Rough figures, taken from calculations and perturbed at random

- beta-Ga2O3 in C2/m, Fe on Ga's site next to In on Ga's site: approximate hybrid DFT (HSE06) donor ionization energy (0/+) 3.99 eV